Task: estimate the ML-r²SCAN result for Ca3Si3P10Pd7 in P3221.
Answer: total (electronic + ionic) dielectric constant 24

Q: What does ML-r²SCANh give for CsTaTe3 in Cc?
A: The total (electronic + ionic) dielectric constant is 17.

Task: estimate the ML-r²SCAN result for BiIn$_2$Te$_4$ in P4/nnc, #126.
Answer: total (electronic + ionic) dielectric constant 20

Q: What does ML-r²SCAN+U and HSE06 give for Mn$_2$GaO$_2$(BO$_3$) in P4mm, #99?
A: The total (electronic + ionic) dielectric constant is 11.

Task: estimate the ML-r²SCAN and r²SCAN+rVV10 result for Tl$_2$Cu$_2$SnTe$_4$ in Fmm2, #42.
Answer: total (electronic + ionic) dielectric constant 36

Q: What does ML-r²SCAN give for Ba$_2$UAs$_3$ in C2/m, #12?
A: The total (electronic + ionic) dielectric constant is 27.

Task: estimate the ML-r²SCAN result for Zn$_3$AlB$_6$PO$_{12}$ in R3m, #160.
Answer: total (electronic + ionic) dielectric constant 8

Q: What does ML-r²SCAN and HSE06 give for lithium perrhenate in P$\bar{1}$, #2?
A: The total (electronic + ionic) dielectric constant is 4.9.

Task: estimate the ML-r²SCAN and r²SCAN+rVV10 result for MgSb$_2$F$_8$ in C2/m, #12.
Answer: total (electronic + ionic) dielectric constant 11

Q: What does ML-r²SCAN give for InAl$_2$As$_3$ in Cmc2$_1$, #36?
A: The total (electronic + ionic) dielectric constant is 11.

Task: estimate the ML-HSE06 result for Li$_2$CdSnS$_4$ in I$\bar{4}$2m, #121.
Answer: total (electronic + ionic) dielectric constant 8

Q: What does ML-r²SCAN+U and HSE06 give for Ca2CoIrO6 in P21/c?
A: The total (electronic + ionic) dielectric constant is 20.